Estimates for ideal, clean interfaces

Task: estimate the ML-r2SCAN+rVV10 result for NbRuSb(110) on a cubic CdSe(110) substrate.
Answer: work of separation 1.7 J/m²